Values estimated by a neural network (not calculations)

Within ML-r2SCAN+rVV10, Cs2AlGaGe2Te7 in R-3c, rhombohedral is found to have an effective mass (holes) of 1.37 m₀.
Within ML-r2SCAN, Ca3TeO6 in R3, rhombohedral is found to have an effective mass (holes) of 6.2 m₀.
Ca3Y3Ag6HS11 in P-1, triclinic was studied in ML-r2SCAN, where its effective mass (holes) equals 1.24 m₀.
Within ML-r2SCAN, Fe3Al2Si3 in P-1, triclinic is found to have an effective mass (holes) of 0.59 m₀.
Within ML-r2SCAN+rVV10, Gd8H12N8O5 in P-1 is found to have an effective mass (holes) of 5.0 m₀.
Within ML-r2SCAN+rVV10, Rb3Np2PuTe6 in C2/m, monoclinic is found to have an effective mass (holes) of 1.27 m₀.
Y2Mo3O12 in C2/c, monoclinic was studied in ML-r2SCAN, where its effective mass (holes) equals 6.8 m₀.
Within ML-r2SCAN, Pr2CF2 in P-3m1 is found to have an effective mass (holes) of 3.13 m₀.
KMoO2N in I4cm, tetragonal was studied in ML-r2SCAN, where its effective mass (holes) equals 1.17 m₀.
Within ML-r2SCAN+rVV10, Rb2Cd3Br8 in C2/m, monoclinic is found to have an effective mass (holes) of 5.3 m₀.
Sr3AlHO4 in I4/mcm was studied in ML-r2SCAN, where its effective mass (holes) equals 2.06 m₀.
Within ML-r2SCAN+rVV10, MgAg2PbO3 in I4/mmm, tetragonal is found to have an effective mass (holes) of 0.95 m₀.